Formula; Functional; Remark; Electron Schottky barrier [eV]
MoSi₂ (110)/monolayer ZrS₃ junction; ML-r2SCAN+rVV10 with HSE06 band edges; this method failed a lab check; 0.1
Tl (101̄0)/monolayer MoSSe (S side down) junction; ML-r2SCAN+rVV10 with HSE06 band edges; this method failed a lab check; 0.2
monolayer Bi2Se3 on Rh(111); ML-r2SCAN+rVV10 with HSE06 band edges; this method failed a lab check; -0.7
TiTe₂/monolayer SnSe junction; ML-r2SCAN+rVV10 with HSE06 band edges; this method failed a lab check; 1.4
TaN (110)/monolayer antimonene junction; ML-r2SCAN+rVV10 with HSE06 band edges; this method failed a lab check; 0.9
monolayer Sb2Te3 on TaC(100); ML-r2SCAN+rVV10 with HSE06 band edges; this method failed a lab check; -0.4
monolayer Bi2Se3 on Cu(111); ML-r2SCAN+rVV10 with HSE06 band edges; this method failed a lab check; -0.9
PdBi₂/monolayer ZrNCl junction; ML-r2SCAN+rVV10 with HSE06 band edges; this method failed a lab check; 0.1
TaS₂/monolayer WSi₂N₄ junction; ML-r2SCAN+rVV10 with HSE06 band edges; this method failed a lab check; 2.4
monolayer Sb2Te3 on Ru(0001); ML-r2SCAN+rVV10 with HSE06 band edges; this method failed a lab check; -0.3
Pt (110)/monolayer antimonene junction; ML-r2SCAN+rVV10 with HSE06 band edges; this method failed a lab check; 1.0
Zn (101̄0)/monolayer WSi₂N₄ junction; ML-r2SCAN+rVV10 with HSE06 band edges; this method failed a lab check; 1.2
Nb₂CS₂/monolayer MoTe₂ junction; ML-r2SCAN+rVV10 with HSE06 band edges; this method failed a lab check; 1.4
monolayer GaTe on NbC(100); ML-r2SCAN+rVV10 with HSE06 band edges; this method failed a lab check; 0.3
monolayer ZrS2 on V(110); ML-r2SCAN+rVV10 with HSE06 band edges; this method failed a lab check; 0.7
IrTe₂/monolayer ZrS₂ junction; ML-r2SCAN+rVV10 with HSE06 band edges; this method failed a lab check; 0.3